Q: What does ML-r2SCAN+rVV10 give for Ta(110) on Pd2Si(10−11) (Fe2P structure) (remark: this method failed a lab check)?
A: The ideal work of separation (W_sep) is 3.79 J/m².

Q: What does ML-r²SCAN give for ErSi/ZnO(000-1)?
A: The specific interfacial energy is -5.02 J/m².

Task: estimate the ML-r2SCAN+rVV10 result for TaH3C3NO3 (P-1).
Answer: ΔEf -1.01 eV/atom

Q: What does ML-r2SCAN+rVV10 give for Y2PdAl (R3m)?
A: The predicted E_gap is 0.00 eV.

Task: estimate the ML-r2SCAN, quasi-harmonic to first order result for Co10Be11In5 (P4/mmm).
Answer: r2SCAN-calculated average linear thermal expansivity at room temperature 11.7 10⁻⁶/K

Task: estimate the ML-r²SCAN result for the zirconium(IV) oxide (112) surface (Pnma).
Answer: ionization potential 7.09 eV

Q: What does ML-r²SCAN give for amorphous S50Y50 oxide (remark: a learned potential made the glass)?
A: The energy of formation per atom is -2.94 eV/atom.

Task: estimate the ML model of the study of adsorption in HSE06 (starting from r2SCAN's structures) result for the (012) surface of In8O21 (P-1).
Answer: DFT-HSE06 adsorption energy of atomic hydrogen -1.54 eV

Q: What does ML-HSE give for AgTa(AsO4)2 (C2/m)?
A: The optical dielectric constant is 3.23.

Task: estimate the ML-r²SCAN result for the Al2HfTaCu4 (10-10) surface (R-3m).
Answer: vacuum work function 4.51 eV

Q: What does ML-r2SCAN with HSE06 band edges give for a Cl-for-O substitution (ClO) in SrLa2Al2O7 (I4/mmm) (remark: further charges may be stable)?
A: The ε(0/+) − Ev is 4.37 eV.

Q: What does ML-r²SCAN give for largely disordered ReY on amorphous Al2O3 (remark: a learned potential made the glass)?
A: The W_sep (unrelaxed) is 4.23 J/m².

Task: estimate the ML-r²SCAN result for a single gold impurity atom in aluminium (P63/mmc).
Answer: ΔH_sol (elemental solute reference) -0.35 eV

Q: What does ML-r²SCAN give for the Nd2IrCu (10-1) surface (P21/m)?
A: The vacuum work function is 2.69 eV.

Task: estimate the ML-r2SCAN+U result for a neutral Mg-site vacancy (VMg) in Sm2MgPtO6 (P-42m) (Mg-rich conditions).
Answer: energy of formation 7.46 eV

Q: What does ML-HSE give for a F-for-O substitution (FO) in scheelite-type potassium metaperiodate (remark: further charges may be stable)?
A: The ε(0/+) − Ev is 2.42 eV.